A selenium vacancy defect (Vac(Se)) in In1 Mg1 Se4 Y1 (space group Imma, #74) was studied in ML-r2SCAN+rVV10 with HSE06 band edges (remark: further charges may be stable), where its transition level above valence band (+1/0) equals 1.16 eV.

F on Se's site in PtGeSe (space group Pca21) was studied in ML-r2SCAN with HSE06 band edges (remark: further charges may be stable), where its transition level above valence band (+1/0) equals 0.81 eV.

Within ML-HSE06, a native arsenic interstitial (Asᵢ) in Al2 As3 Ga1 (space group Cc, #9) (remark: further charges may be stable) is found to have a transition level above valence band (+1/0) of 0.75 eV.

Sn on Sb's site in YPdSb (space group F-43m) was studied in ML-HSE06 (remark: further charges may be stable), where its transition level above valence band (+1/0) equals 0.01 eV.

Sodium at an interstitial site (Naᵢ) in F6 Pd1 Rb2 (space group Fm3̄m, #225) was studied in ML-HSE06 (remark: further charges may be stable), where its transition level above valence band (+1/0) equals 3.43 eV.

Within ML-HSE06, Al on Zn's site in Zn5SeS4 (space group I-4m2) (remark: further charges may be stable) is found to have a transition level above valence band (+1/0) of 3.06 eV.

Within ML-HSE06, Si on Al's site in YAl7N8 (space group Cm) (remark: further charges may be stable) is found to have a transition level above valence band (+1/0) of 4.49 eV.

Au on Cd's site in CdGeN2 (space group Pna21) was studied in ML-r2SCAN with HSE06 band edges (remark: further charges may be stable), where its transition level above valence band (+1/0) equals 0.76 eV.